Calculated results with some random noise added

We ran approximate HSE06 on Ga replacing Al in θ-Al₂O₃ (remark: at or just beyond a band edge in HSE06) and found that its E(0/-) - E_VBM is 7.03 eV.

We ran approximate HSE06 on F replacing C next to a missing C atom in 4H-SiC [P6₃mc, #186] and found that its E_bind (F_C[+] + V_C[-] ⇌ (F_C-V_C)[0], energy cost of separating the pair) is 2.45 eV.